Rough figures, taken from calculations and perturbed at random

approximate HSE06 gives B on Si's site next to Mg on Si's site in β-Si3N4 (P63/m) a -2/-3 charge-state transition energy above the VBM of 2.59 eV.